{"formula": "Nb₈Si₁₁", "sg": "Imm2", "xc": "ML-r²SCAN", "electron-phonon resistivity at 300 K [μΩ-cm]": 55}
{"formula": "Hf2Nb4C3As3", "sg": "C2/c", "xc": "ML-r²SCAN", "plasma energy ħω_p [eV]": 3.18}
{"formula": "BaGa₂AlGe", "sg": "P4̄3m", "xc": "ML-r2SCAN+rVV10", "heat of formation [eV per atom]": -0.32}
{"formula": "InSb₁₅I₄₈", "sg": "Cm", "case": "(210) surface plane", "xc": "ML-r2SCAN+rVV10", "surface energy [J m⁻²]": 0.16}